Estimates for ideal, clean interfaces

estimated r²SCAN+rVV10 gives R-3m Ti5Al2C3(0001) on Cmc21 Rb2S3(010) (remark: this method failed a lab check: work of separation) a work of separation of 3.57 J/m².
estimated r²SCAN+rVV10 predicts that Pnma PtSi(101) on I4/mcm TiSb2(101) has a work of separation of 1.97 J/m².
estimated r²SCAN+rVV10 gives Nb4O5(100)/In(001) a work of separation of 2.04 J/m².
estimated r²SCAN+rVV10 gives Rh(110)/BaCu4S3(010) (remark: this method failed a lab check: work of separation) a work of separation of 1.81 J/m².
estimated r²SCAN+rVV10 predicts that P-6m2 WC(10-10) on Fddd TiSi2(111) has a work of separation of 2.99 J/m².
estimated r²SCAN+rVV10 predicts that NiSi(001)/Co2MnGe(100) has a work of separation of 4.21 J/m².
estimated r²SCAN+rVV10 predicts that LaGa2(10-11)/SiTe2(0001) has a work of separation of 1.27 J/m².
estimated r²SCAN+rVV10 gives P63/mmc RhTe(10-10) on C2/m Ga2O3(100) (remark: this method failed a lab check: work of separation) a work of separation of 0.33 J/m².